In Na0.1K0.9Zr2BiO6, ML-estimated bandgap is 3.42 eV. In AlCrCoPt, ML-estimated compression modulus is 220 GPa. In Sc4Tb2CoO10, ML-estimated heat of formation is -3.65 eV/atom. In CaTa2As6O21, ML-estimated refractive index is 1.71. In K2Fe2SnO5, ML-estimated heat of formation is -1.69 eV/atom. In Na3ErI6, ML-estimated heat of formation is -1.47 eV/atom. In K2RuO3, ML-estimated bandgap is 0.33 eV. In HoH2BrO2, ML-estimated bandgap is 5.03 eV. In LaCo3P (P4/nmm), ML-estimated Debye characteristic temperature is 237 K. In Zr3Se4Cl, ML-estimated thermal conductivity λ is 2.32 W/(m K). In Mn2TcIr4Br20, ML-estimated melting point is 651 K. In Lu1.5Tm0.5NiMnO6, ML-estimated bandgap is 1.62 eV.